Surrogate-model predictions for materials that may not exist (not calculations)

Calculations on a carbon-on-arsenic substitution in hexagonal CsSnAs (P63mc, no. 186) (defect formation energy minimized over growth conditions) with ML-r2SCAN with HSE06 band edges (remark: further charges may be stable) yield an E_f(q = -1, E_F = E_VBM) of 3.53 eV.
Calculations on a magnesium-on-tantalum substitution in monoclinic Ca4Ta2O9 (P21/c, no. 14) (defect formation energy minimized over growth conditions) with ML-r2SCAN with HSE06 band edges (remark: further charges may be stable) yield an E_f(q = -1, E_F = E_VBM) of 4.80 eV.
Calculations on K on Ba's site in BaPtO3 (C2/c) (in the growth that favours it most) with ML-r2SCAN with HSE06 band edges (remark: further charges may be stable) yield an E_f(q = -1, E_F = E_VBM) of 1.24 eV.
With ML-r2SCAN with HSE06 band edges, we obtain for a niobium-on-hafnium substitution in orthorhombic RbHfF5 (Cmce, no. 64) (defect formation energy minimized over growth conditions) (remark: further charges may be stable) an E_f(q = -1, E_F = E_VBM) of 8.36 eV.